props['Cu$_{2}$P']['ML-estimated Debye temperature'] = '320 kelvins'
Au$_{3}$Ta sample notes — ML-estimated Debye temperature should be 131 kelvin.